Estimates for ideal, clean interfaces

compound  method  remark  work of separation per unit area [J m-2]
TaN(10$\bar{1}$1) [P$\bar{6}$m2] with a PtGe$_{2}$(110) overlayer  ML-estimated r²SCAN+rVV10  -  3.1
Li$_{2}$S(110) with a PtCoO$_{2}$(01$\bar{1}$2) overlayer  ML-estimated r²SCAN+rVV10  this method failed a lab check: work of separation  1
BeSiN$_{2}$(100) with a Pd$_{3}$Sn(111) overlayer  ML-estimated r²SCAN+rVV10  this method failed a lab check: work of separation  2.4
YPt$_{3}$(100) with a PtAl(110) overlayer  ML-estimated r²SCAN+rVV10  -  4